According to ML-r2SCAN+U, YIn11Mo12O48 (Cmmm) has a mass-specific isochoric heat capacity at 298 K of 0.42 J/(g K).
According to ML-r2SCAN+rVV10, the aluminum copper bismuth telluride Al3Cu2BiTe5 (No. 3) has a mass-specific isochoric heat capacity at 298 K of 0.24 J/(g K).
According to ML-r2SCAN+rVV10, the tantalum rhodium sulfide TaRhS4 (No. 31) has a mass-specific isochoric heat capacity at 298 K of 0.32 J/(g K).
At the ML-r2SCAN level, LaCe(BiO3)2 (No. 148) shows a mass-specific isochoric heat capacity at 298 K of 0.27 J/(g K).
At the ML-r2SCAN+U level, the beryllium nickel oxide BeNi4O5 (No. 71) shows a mass-specific isochoric heat capacity at 298 K of 0.58 J/(g K).
According to ML-r2SCAN, calcium orthoplumbate (No. 139) has a mass-specific isochoric heat capacity at 298 K of 0.41 J/(g K).
According to ML-r2SCAN+rVV10, the potassium gold sulfide K3AuS2 (No. 167) has a mass-specific isochoric heat capacity at 298 K of 0.38 J/(g K).
According to ML-r2SCAN, OsAsSe (No. 14) has a mass-specific isochoric heat capacity at 298 K of 0.20 J/(g K).
According to ML-r2SCAN, the zinc indium oxide Zn11In6O3 (No. 140) has a mass-specific isochoric heat capacity at 298 K of 0.32 J/(g K).
According to ML-r2SCAN, MgBi2PdO6 (R3) has a mass-specific isochoric heat capacity at 298 K of 0.31 J/(g K).
According to ML-r2SCAN+rVV10, K3Sb3AsS12 (No. 160) has a mass-specific isochoric heat capacity at 298 K of 0.46 J/(g K).
According to ML-r2SCAN, the sodium vanadium oxide Na2VO3 (No. 12) has a mass-specific isochoric heat capacity at 298 K of 0.81 J/(g K).
According to ML-r2SCAN, Cu5Ag3H25Au2 (No. 1) has a mass-specific isochoric heat capacity at 298 K of 0.44 J/(g K).
According to ML-r2SCAN+rVV10, SrZn2Sb2 (I4/mmm) has a mass-specific isochoric heat capacity at 298 K of 0.26 J/(g K).
At the ML-r2SCAN+rVV10 level, caesium oxide (No. 166) shows a mass-specific isochoric heat capacity at 298 K of 0.25 J/(g K).
According to ML-r2SCAN+rVV10, K2MgHg2S4 (C2/m) has a mass-specific isochoric heat capacity at 298 K of 0.33 J/(g K).
At the ML-r2SCAN level, Na4PO4(OH) (No. 62) shows a mass-specific isochoric heat capacity at 298 K of 1.0 J/(g K).
According to ML-r2SCAN, MgPd intermetallic (No. 221) has a mass-specific isochoric heat capacity at 298 K of 0.35 J/(g K).
According to ML-r2SCAN, the nickel lanthanum boride Ni20La3B6 (No. 225) has a mass-specific isochoric heat capacity at 298 K of 0.38 J/(g K).
At the ML-r2SCAN+U level, Fe2Mo2O7 (P3212) shows a mass-specific isochoric heat capacity at 298 K of 0.50 J/(g K).
According to ML-r2SCAN, KMnAs3S6 (No. 159) has a mass-specific isochoric heat capacity at 298 K of 0.49 J/(g K).
According to ML-r2SCAN, the strontium iridium oxide Sr4Ir4O11 (No. 1) has a mass-specific isochoric heat capacity at 298 K of 0.30 J/(g K).
According to ML-r2SCAN, Cd2Ga2Cu3GePS7 (No. 15) has a mass-specific isochoric heat capacity at 298 K of 0.41 J/(g K).
At the ML-r2SCAN+rVV10 level, CsK4RbSrInCl8 (No. 2) shows a mass-specific isochoric heat capacity at 298 K of 0.45 J/(g K).